1. interface of Al$_{0.625}$In$_{0.375}$P with GaSb$_{0.375}$P$_{0.625}$ (substrate: GaAs(001)): ML-HSE06 + SOC (remark: this method failed a lab check) barrier height for holes going from the first layer to the second layer -1.08 eV